| Compound | Symmetry | Theory | Interband ε2 (0.5 eV) |
|---|---|---|---|
| CaRhZnAl | R3m | ML-r²SCAN | 55 |
| Ti₂Zn₃Al | P4/mmm, No. 123 | ML-r²SCAN | 40.9 |